All values below are estimates from a machine-learned model of what the named method would give, not calculations or measurements. Some random noise has been added.

For a Cd–Li defect pair (Cd_Al–Li_Al) in corundum (Al₂O₃), the complex binding energy (positive if bound) for neutral pair from neutral constituents at the ML-estimated HSE06 hybrid DFT level of theory is about -0.45 eV.
With ML-estimated HSE06 hybrid DFT, the pair binding energy (isolated defects minus complex) for neutral pair from neutral constituents for the Pd-As pair (Pd<sub>i</sub>–As<sub>Se</sub>) in 2H-tungsten diselenide is 1.37 eV.
For a system consisting of Mn on Si's site next to Ta on Si's site in zinc-blende SiGe (F-43m, an ordered alloy), the ML-estimated HSE06 hybrid DFT binding energy (positive if they attract) (between neutral defects) is 1.6 eV.
As for interstitial H next to interstitial Li in rutile GeO2 (P42/mnm), the binding energy (positive if they attract) (between neutral defects) with ML-estimated HSE06 hybrid DFT comes out at 1.0 eV.
Note on a tin–calcium defect pair (SnSi–CaSi) in zinc-blende Si$_{0.5}$Ge$_{0.5}$ (ordered alloy): pair binding energy (neutral pair from neutral constituents, isolated defects minus complex) with ML-estimated HSE06 hybrid DFT is 0.3 eV.
The ML-estimated r2SCAN meta-GGA data give the relaxed work of separation for Sb(0001) in contact with Mo-ended Mo3Si(001) across an interface containing a sheet density of 1.1e15 nitrogen atoms per cm² (remark: not checked against measurements) as 0.0 J/m².
The pair binding energy (energy of the isolated neutral defects minus that of the neutral pair) for the nearest-neighbour configuration of the selenium-on-Mo substitution and a single sodium adatom in single-layer MoTe2, according to ML-estimated HSE06 hybrid DFT, is about 0.6 eV.
ML-estimated HSE06 hybrid DFT predicts the binding energy (positive if they attract) (between neutral defects) for Na on Si's site next to interstitial H in zinc-blende SiGe (F-43m, an ordered alloy) to be 2.2 eV.
[ML-estimated HSE06 hybrid DFT] The total association energy (energy released when the vacancy and all dopants come together, all species neutral) for the vacancy-centred S3PV cluster in diamond cubic Si (Fd3̄m, no. 227) is about 10.1 eV.
Method: ML-estimated HSE06 hybrid DFT; property: binding energy for neutral defects (positive means attraction); structure: interstitial Cl next to interstitial Zr in hexagonal La2O3 (P-3m1); value: about 3.96 eV.
For reference, the ML-estimated HSE06 hybrid DFT binding energy of the complex (positive = bound) for neutral defects for Fe on Ge's site next to Se on Ge's site in diamond-cubic Ge (Fd-3m) is about 1.68 eV.
With the ML-estimated r²SCAN+rVV10 functional, the relaxed work of separation (impurity left on the energetically preferred surface) for Au(001)/MgGa2O4(001) with nitrogen at an areal density of 2.9 nm^-2 between film and substrate (remark: this method failed a lab check: a work of adhesion's change between two substrates) works out to 0.72 J/m².
According to ML-estimated r2SCAN meta-GGA, the relaxed separation work for the Cu(001)/Sb2O3(100) interface with an amount of nitrogen equivalent to 3/4 ML (remark: not checked against measurements) equals about 0.0 J/m².
When a F_Ge-Co_Ge pair in zinc-blende SiGe (an ordered alloy) is treated with ML-estimated HSE06 hybrid DFT, the E_bind for neutral pair from neutral constituents (positive if bound) is about 1.21 eV.
For the interface between Tl(0001) and W2C(101) containing 4.7 atoms of boron per square nanometre (remark: this method has passed no lab check, and failed one on pairs that react), the relaxed film-substrate work of separation expected from ML-estimated r²SCAN+rVV10 is about 1.3 J/m².
Evaluating the E_b (> 0 is attractive) for neutral pair from neutral constituents for Sb on Ge's site next to interstitial C in zinc-blende SiGe (F-43m, an ordered alloy) with ML-estimated HSE06 hybrid DFT gives 1.09 eV.
With exchange and correlation described by ML-estimated HSE06 hybrid DFT, the E$_{bind}$ (neutral defects, positive if bound) for a Re–In defect pair (Re$_{Ge}$–In$_{Si}$) in zinc blende SiGe (alloy with ordered site occupancy) is -0.2 eV.
